Surrogate-model predictions

{"formula": "AlAs", "case": "-1 state of interstitial Ta, zinc-blende", "xc": "ML-estimated r2SCAN", "migration enthalpy [eV]": 1.69}
{"formula": "WS2", "sg": "P63/mmc", "case": "I interstitial carrying total charge -1, bulk 2H", "xc": "ML-r2SCAN", "activation energy for migration [eV]": 1.11}